Surrogate-model predictions

According to estimated HSE06, a complex of titanium replacing hafnium and a potassium interstitial in ordered Hf<sub>0.5</sub>Zr<sub>0.5</sub>O<sub>2</sub> in Pc, #7 (an ordered alloy) (remark: shallow levels aren't counted) has a (+/0) thermodynamic transition level above the valence band edge of 3.44 eV.

According to ML-predicted HSE06, a complex of nitrogen replacing oxygen and sodium replacing yttrium in bixbyite Y<sub>2</sub>O<sub>3</sub> has an E<sub>bind</sub> (energy released on pairing) for N<sub>O</sub><sup>•••</sup> + Na<sub>Y</sub>′′ → (N<sub>O</sub>–Na<sub>Y</sub>)<sup>•</sup> of 2.8 eV.